Compound & Symmetry & Method & Result \\
\hline
Ag₅Zn₃ & Cmmm & ML-r²SCAN & plasma energy ħω_p 8.49 eV \\
Y₄Rh₂Ga & R-3m & ML-r²SCAN & plasma energy ħω_p 3.45 eV \\
HfCrSi & Pnma & ML-r²SCAN & plasma energy ħω_p 2.35 eV \\
GeAl₅ & Cm & ML-r²SCAN & plasma energy ħω_p 9.59 eV \\
NiZnAu & Pmmm & ML-r²SCAN & plasma energy ħω_p 5.64 eV \\
MgPdB & Pnma & ML-r²SCAN & ħω_p (r²SCAN) 4.86 eV \\
Ac₅Rh₂ & C2/c & ML-r²SCAN & plasma energy ħω_p 1.95 eV \\
Ag₇ScF₁₂ & R-3 & ML-r²SCAN & plasma energy ħω_p 0.57 eV \\
Li2Pr2Ge3 & Cmcm & ML-r²SCAN & plasma energy ħω_p 1.81 eV \\
Al₃Si₄Ni₂Ru & C2/m & ML-r²SCAN & plasma energy ħω_p 3.95 eV \\
LiRe₂Al & F-43m & ML-r²SCAN & plasma energy ħω_p 2.70 eV \\
Ta₄W₃Ir & Pmmm & ML-r²SCAN & plasma energy ħω_p 5.17 eV \\
Cu3H4Pd3 & R-3c & ML-r²SCAN & plasma energy ħω_p 5.21 eV \\
La₃Rh₇P₂ & R-3m & ML-r²SCAN & plasma energy ħω_p 2.97 eV \\
La₃GaIn₅ & P-62m & ML-r²SCAN & plasma energy ħω_p 2.72 eV \\
Ti₃Fe₄Ga & P4/mmm & ML-r2SCAN, from the Fermi surface & ⟨ħω_p⟩ 3.56 eV \\
Ca2LaAg6 & P6/mmm & ML-r²SCAN & plasma energy ħω_p 4.61 eV \\
Ti₂Pd₂Cu₂GeFe & P-4m2 & ML-r²SCAN & plasma energy ħω_p 3.08 eV \\
Ti₄P₃ & I-43d & ML-r²SCAN & plasma energy ħω_p 3.07 eV \\
K₂Ca₁₀Al₃Zn₅ & P-43n & ML-r²SCAN & plasma energy ħω_p 1.90 eV \\
Hf₂TiC₃ & P-3m1 & ML-r²SCAN & plasma energy ħω_p 3.72 eV \\
Ta₃Nb₆Co₂SnO₂₄ & P4/mmm & ML-r2SCAN, from the Fermi surface & ⟨ħω_p⟩ 1.49 eV \\
Ca₈Ta₉V₃As₆C₁₂ & Imm2 & ML-r²SCAN & plasma energy ħω_p 2.28 eV \\
ZrSc3Pd2Pt18 & Amm2 & ML-r²SCAN & plasma energy ħω_p 3.79 eV \\